# Estimates from a network trained on simulations for real and hypothetical materials (not first-principles results)

compound  space group  system  functional  remark  result
monoclinic ZrSc6InS6O8  Pm  -  ML-r2SCAN+rVV10  -  plasma energy 1.95 eV
Ba2Gd2O5  P4mm  -  ML-r2SCAN+rVV10  -  shear modulus G 29.7 GPa
rhombohedral Sr3In4O9  R32  (10-14) slab, from the bulk band edges  ML-HSE06  -  ionization potential 5.66 eV
monoclinic BaFr2GeO2S2  C2  -  ML-HSE06  -  electronic part of the relative permittivity (εel) 3.49
crystalline MoVN2 on amorphous SiO2  -  -  ML-r2SCAN  a learned potential made the glass  unrelaxed W_sep 0.81 J/m2
orthorhombic Ca2Al  Pnma  -  ML-r2SCAN  -  bulk resistivity at room temperature 85 micro-ohm cm
monoclinic Ba7SrPt3  Cm  -  ML-r2SCAN  -  shear modulus G 6.8 GPa
1L GeSe contacted by PdBi2  -  -  ML-r2SCAN+rVV10  -  unrelaxed work of adhesion 0.45 J/m2
1L WSSe (S side down) contacted by Hf(10-10)  -  -  ML-r2SCAN+rVV10  -  unrelaxed work of adhesion 3.25 J/m2
hexagonal CdSe(11-20) grown on ferroelectric orthorhombic ZrO2(110), coincidence cell 3  -  -  ML-r2SCAN+rVV10  this method failed a lab check  work per unit area to separate the interface into two free surfaces 0.73 J/m2
Zr27.7Te5.7O66.7 glass  -  -  ML-r2SCAN+rVV10  a learned potential made the glass  dens. 5.46 g cm⁻³
B29.7Ba4.7Ta4.7O60.9 glass  -  -  ML-r2SCAN  a learned potential made the glass  static relative permittivity 6.91